Properties predicted by machine learning (not first-principles results).

Compound, Space group, System, Method, Result
LaPdTe, P3m1, -, ML-DFT-r2SCAN, density of states at the Fermi level 0.6 per eV per atom
HfNbMo6, "Amm2, #38", -, ML-DFT-r2SCAN, single-crystal elastic constant C13 159 GPa
In3Ga3SiTe5, R3m, -, ML-DFT-r2SCAN, Debye sound velocity vD 2.0 km s⁻¹
InAl7As8, F-43m, at 300 K, ML-DFT-r2SCAN, median mean free path of heat-carrying phonons 268 nm